Estimates, from a fitted model

Columns: ML-estimated energy of formation [eV/atom]; ML-estimated Debye temperature [K]; ML-estimated atomic volume [Å³]
Pb5Se2Cl6, -0.99, 153, 27.5
TeS, 0.00, 166, 27.7
iron hydride (FeH2), 0.00, 640, 6.18
Li6Zn3B2As2P4, -0.53, 413, 16.19
terbium gallium oxide (TbGaO3), -3.12, 511, 11.34
Cs2NaPr0.92Ce0.08Br6, -2.17, 141, 37.8
zinc bismuth oxide (Zn0.96Bi0.04O), -1.75, 399, 12.21
intermetallic ErOs2, -0.31, 270, 17.55